Estimates, from a fitted model

ML-estimated bulk modulus [GPa]:
Be6In2Te16Zn7 is 49.0
Li2AlO3 is 87
Mn3Si2Se6 is 35.8
V0.9P0.1O2 is 133
P2Ga is 71
CsH2 is 8.6
Mn2.8Sn1.2 is 64
NaHTiN2 is 54
cubic Ce0.9Sm0.1O1.9 (space group #225) is 196
LaCu is 47.5
HfPt2 is 209
SnIrO4 is 244
Y0.75Nb0.25 is 51
CaCu3Ti3.8C0.2O12 is 212
BaHfP2O8 is 61
Cd2FePO6 is 126
Ni4Sb7.91Sn4.09 is 74
Ba3MnMo2O9 is 131
HfMn2Se4 is 49.9
CuF1.98H0.02 is 74
tetragonal CaMnAs2 (space group #139) is 55
Ag2PtO3 is 109
VGe is 146
InBi2Te4 is 36.4
Fe2GaC is 182
ZrIrP is 218
Ni2W3N is 372
Ti0.75V2.25Ga is 146
H2SiIO3SF3 is 13.1
ZrTa2 is 143
Br4ErNa is 16.1
Li3Si3NiGe is 73